Estimates for ideal, clean interfaces

Calculations on monoclinic zirconium trisulfide (001) on top of rhombohedral gallium oxide (01-12) with estimated r2SCAN+rVV10 yield a work of separation of 0.4 J/m².
With estimated r2SCAN+rVV10, we obtain for monoclinic molybdenum dioxide (10-1) on top of monoclinic tin niobate (100) (remark: this method failed a lab check: work of separation) a work of separation of 0.5 J/m².
With estimated r2SCAN+rVV10, we obtain for orthorhombic zirconia(100) on top of hafnium oxide (010) [Pbca] a work of separation of 3.6 J/m².
Calculations on P63/mmc Ti2GaC(10-10) on Pnma GaO2H(100) with estimated r2SCAN+rVV10 (remark: this method failed a lab check: work of separation) yield a work of separation of 1.3 J/m².
Calculations on monoclinic molybdenum dioxide (10-1) on top of orthorhombic Cu2SnTe3(010) with estimated r2SCAN+rVV10 yield a work of separation of 0.3 J/m².
Calculations on cubic silver(100) on top of orthorhombic Y3Ge5(001) with estimated r2SCAN+rVV10 yield a work of separation of 2.1 J/m².
Calculations on Pm-3m TbZn(110) on Im-3 IrAs3(110) with estimated r2SCAN+rVV10 (remark: this method failed a lab check: work of separation) yield a work of separation of 2.9 J/m².
Calculations on orthorhombic hafnium monosilicide (210) on top of orthorhombic Gd3NbO7(010) with estimated r2SCAN+rVV10 (remark: this method failed a lab check: work of separation) yield a work of separation of 1.1 J/m².
With estimated r2SCAN+rVV10, we obtain for P63/mmc PdTe(0001) on Pm-3m TiIr3(111) a work of separation of 2.9 J/m².
With estimated r2SCAN+rVV10, we obtain for Cmcm TaB(010) on P-62m Pd2Si(0001) a work of separation of 4.7 J/m².
Calculations on hexagonal CoSn(0001) on top of monoclinic LiTa3O8(010) with estimated r2SCAN+rVV10 (remark: this method failed a lab check: work of separation) yield a work of separation of 1.4 J/m².
Calculations on Li(110) on Ti2N(110) (anti-rutile structure) with estimated r2SCAN+rVV10 (remark: this method has passed no lab check, and failed one on pairs that react) yield a work of separation of 1.9 J/m².
Calculations on Fm-3m Pd(111) on Pnma Sb2Se3(100) with estimated r2SCAN+rVV10 (remark: this method failed a lab check: work of separation) yield a work of separation of 1.9 J/m².
Calculations on P4/mmm TaRu(101) on R-3m Ti8C5(01-12) with estimated r2SCAN+rVV10 yield a work of separation of 4 J/m².
Calculations on Co(0001) on Sr-ended SrZrO3(010) (orthorhombic perovskite structure) with estimated r2SCAN+rVV10 (remark: this method failed a lab check: a work of adhesion's change between two substrates) yield a work of separation of 1.2 J/m².
With estimated r2SCAN+rVV10, we obtain for rhombohedral PdCoO2(01-12) on top of cubic cobalt monosilicide (111) a work of separation of 2.4 J/m².
With estimated r2SCAN+rVV10, we obtain for rhombohedral HgIn(01-12) on top of hexagonal BaAg5(10-10) a work of separation of 1.4 J/m².
Calculations on cubic YIr2(111) on top of cubic platinum(110) with estimated r2SCAN+rVV10 yield a work of separation of 4.9 J/m².
With estimated r2SCAN+rVV10, we obtain for Fd-3m YPt2(110) on Fm-3m Cu(111) a work of separation of 3.1 J/m².
With estimated r2SCAN+rVV10, we obtain for trigonal tellurium(10-10) on top of tetragonal praseodymium oxybromide (001) a work of separation of 0.2 J/m².
With estimated r2SCAN+rVV10, we obtain for P4/nmm Ta2Se(001) on P6/mmm AlB2(10-12) a work of separation of 0.5 J/m².
With estimated r2SCAN+rVV10, we obtain for tetragonal tantalum dioxide (100) on top of tetragonal Nb5Ge3(110) a work of separation of 2.3 J/m².
With estimated r2SCAN+rVV10, we obtain for cubic ThRh3(100) on top of tetragonal calcium hydride chloride (001) (remark: this method failed a lab check: work of separation) a work of separation of 0.6 J/m².
Calculations on cubic potassium(111) on top of rhombohedral RbLuO2(10-14) with estimated r2SCAN+rVV10 (remark: this method failed a lab check: work of separation) yield a work of separation of 0.2 J/m².
Calculations on indium monoselenide (0001) [P63/mmc] on top of hexagonal barium aluminate (0001) with estimated r2SCAN+rVV10 yield a work of separation of 0.3 J/m².
Calculations on cubic trivanadium silicide (111) on top of cubic actinium dihydride (111) with estimated r2SCAN+rVV10 yield a work of separation of 2 J/m².
Calculations on rhombohedral zinc metagermanate (0001) on top of cubic barium fluoride (111) with estimated r2SCAN+rVV10 yield a work of separation of 0.6 J/m².
Calculations on lithium(110)/B-terminated yttrium diboride (0001) with estimated r2SCAN+rVV10 (remark: this method has passed no lab check, and failed one on pairs that react) yield a work of separation of 4.1 J/m².
Calculations on cubic LaRu2(111) on top of cubic rhodium(111) with estimated r2SCAN+rVV10 yield a work of separation of 3.6 J/m².
With estimated r2SCAN+rVV10, we obtain for orthorhombic Zr2Se(010) on top of monoclinic tantalum triselenide (10-1) a work of separation of 2.8 J/m².
With estimated r2SCAN+rVV10, we obtain for rhombohedral LiPb(11-20) on top of cubic TmAu(110) a work of separation of 1.7 J/m².
Calculations on orthorhombic platinum silicide (100) on top of monoclinic aluminum niobate (001) with estimated r2SCAN+rVV10 (remark: this method failed a lab check: work of separation) yield a work of separation of 1.1 J/m².